PbAuTe (space group Cmcm) by ML-r2SCAN+rVV10 => conduction-band effective mass along c 0.30 m_e